Estimated by a model fitted to DFT

ML-HSE06 run on monoclinic HfO2 [P21/c], one Ba atom in place of a host Hf atom with interstitial N as its nearest neighbour finished: neutral complex dissociation energy = 3.23 eV
surrogate HSE06 run on h-BN, F occupying one N site adjacent to C occupying one B site finished: defect-pair binding energy for C_B(+1) + F_N(+2) → C_B–F_N(+3) = -2.45 eV
ML-predicted HSE06 run on HfSiO4 [I41/amd], hydrogen atom at an interstitial site beside a niobium atom occupying a silicon site (remark: shallow levels aren't counted) finished: transition level above valence band (-1/-2) = 6.17 eV
ML-estimated r2SCAN run on GaN [P63mc], Br on N moving with a neighbouring V_N in the +3 charge state, wurtzite finished: energy barrier for diffusion (excluding formation) = 3.94 eV